# Properties predicted by machine learning for real and hypothetical materials (not first-principles results)

* Zn0.1875Cd0.8125Se/Zn0.5625Mg0.4375Te on Zn0.625Cd0.375Se(001): ML-HSE06 + spin-orbit coupling (remark: this method failed a lab check) conduction band lineup (Zn0.5625Mg0.4375Te measured from Zn0.1875Cd0.8125Se) 1.32 eV
* HgZnTe (Hg content 62.5%)–Hg0.625Cd0.375S0.0625Te0.9375 heterointerface on CdTe(001): ML-HSE06 + spin-orbit coupling (remark: this method failed a lab check) conduction band lineup (Hg0.625Cd0.375S0.0625Te0.9375 measured from Hg0.625Zn0.375Te) -0.18 eV
* GaAsP (P content 87.5%)–InGaP (In content 12.5%) heterointerface on InAs0.1875P0.8125(001): ML-HSE06 + spin-orbit coupling (remark: this method failed a lab check) conduction band lineup (In0.125Ga0.875P measured from GaAs0.125P0.875) 0.08 eV
* AlAs0.625P0.375/In0.5625Ga0.4375As0.0625P0.9375 on GaAs(001): ML-HSE06 + spin-orbit coupling (remark: this method failed a lab check) conduction band lineup (In0.5625Ga0.4375As0.0625P0.9375 measured from AlAs0.625P0.375) 0.11 eV